Machine-learning estimates, not calculations

Compound & Symmetry & Case & Theory & Remark & E_C − ε(+1/-1) [eV] \\
\hline
beta-Ga2O3 & C2/m & interstitial Cu atom and one Re atom in place of a host Ga atom side by side & estimated HSE06 & shallow levels aren't counted & 0.15 \\